ML estimates for known or invented materials:

Calculations on largely disordered OsRu on top of amorphous HfO2 with ML-r2SCAN (remark: a learned potential made the glass) yield a rigid work of separation of 1.93 J m⁻².
Calculations on the Br_Se defect in As2CaSe4 (R-3m) with ML-HSE06 (remark: further charges may be stable) yield an E(0/-1) - E_VBM of 1.11 eV.
With ML-r2SCAN, we obtain for Mo3S4/4H-SiC(000-1) an interface energy E_int of 1.81 J m⁻².
Calculations on BL Zr5P2S4 with ML-r2SCAN+rVV10 (remark: this method failed a lab check) yield an interlayer separation energy of 0.374 J m⁻².
Calculations on the interface of SrZrO3 with KTa0.75Nb0.25O3 on a (001) Y0.5Bi0.5LuO3 substrate with an ML model of a dielectric-dependent hybrid+SOC (remark: this method failed a lab check) yield a CBM of KTa0.75Nb0.25O3 relative to SrZrO3 of -2.15 eV.
With ML-r2SCAN+D3, we obtain for As39Ge9S52 glass (remark: a learned potential made the glass) a formation energy per atom of -0.10 eV per atom.
Calculations on a (0 1 0)-oriented MgO3Si surface (Pna21) with ML-r2SCAN yield a valence band maximum below the vacuum level of 7.08 eV.
With ML-r2SCAN, we obtain for PTb3Te2 (Immm) (remark: 4f levels left out) a predicted bandgap of 0.00 eV.
Calculations on In(101)/Ga2O3(100) (β-gallia structure) with ML-r2SCAN+rVV10 with HSE06 band edges yield an n-type Schottky barrier height of 0.29 eV.
Calculations on BrSc2Se (R3m) with ML-HSE06 yield a predicted bandgap of 0.00 eV.
With ML-r2SCAN, we obtain for a (1 0 2)-oriented AlCu3 surface (Pmmn) an E_vac − E_F of 4.60 eV.
With ML-HSE06, we obtain for AgCsMoS4 (P4/n) an ε_inf of 4.61.
With ML-r2SCAN, we obtain for a (0 0 1)-oriented BaGa3Zn surface (I4mm) an E_vac − E_F of 2.27 eV.
Calculations on the Al_Ti defect in O4Sn2Ti (P42/mbc) (in the growth that favours it most) with ML-r2SCAN with HSE06 band edges (remark: further charges may be stable) yield a defect formation energy with E_F halfway between the VBM and CBM of 0.24 eV.
Calculations on monolayer HfSe2 on Bi(0001) with ML-r2SCAN+rVV10 yield an unrelaxed W_sep of 0.29 J m⁻².
Calculations on a (0 1 0)-oriented Al2S surface (Cmcm) with ML-r2SCAN yield an E_surf of 0.21 J m⁻².